{"compound": "a-Ge–Te (91 at.% Ge and 9 at.% Te)", "method": "an ML model of a learned potential", "density [g/cm³]": 4.97}
{"compound": "Ba₂PdCu₃Sn₄", "space_group": "P4̄m2", "method": "ML-DFT (r2SCAN)", "shear modulus [GPa]": 26.4}
{"compound": "SrCuZn₂Al", "space_group": "Imm2", "system": "(114) surface plane", "method": "ML-DFT (r2SCAN)", "work function [eV]": 3.46}
{"compound": "In0.8125Al0.1875P0.8125Sb0.1875/InAs on In0.75Al0.25As(001)", "method": "ML-HSE06 with spin–orbit coupling", "remark": "this method failed a lab check", "electron barrier from the first layer into the second [eV]": -0.64}
{"compound": "CoF3", "space_group": "R-3c", "system": "(10-14) surface", "method": "ML-r2SCAN+rVV10", "surface energy [J/m²]": 0.88}
{"compound": "β-YSF (101̄0) grown on paraelectric BaAl₂O₄ (0001)", "method": "ML-r2SCAN+rVV10 with HSE06 band edges", "valence offset (film less substrate) [eV]": 1.34}
{"compound": "a-Zn₀.₆₅W₀.₂₂Nb₀.₁₃Ox", "method": "ML-r2SCAN+rVV10", "remark": "a learned potential made the glass", "formation energy [eV/atom]": -2.02}
{"compound": "tetragonal AgInSe₂ (103)/tetragonal PbTiO₃ (100)", "method": "ML-r2SCAN+rVV10", "remark": "this method failed a lab check", "work of separation [J/m²]": 0.66}